Within an ML model of the study of adsorption in HSE06 (starting from r²SCAN's structures), Mn5CP2(010) surface in Pmna is found to have a HSE06 ΔE_ads(N) of -0.61 eV.
Al4Ge3O12 in C2/c was studied in ML-DFT (r2SCAN), where its shear modulus μ equals 112 GPa.
Within ML-r²SCAN+rVV10, a-Se0.49Nb0.32Te0.19 (remark: a learned potential made the glass) is found to have a formation energy E_f of -0.58 eV/atom.
Ti as a dilute alloying solute in Sb (antimony) in R-3m was studied in ML-r²SCAN+rVV10, where its E_sol relative to the pure solute element equals 0.70 eV.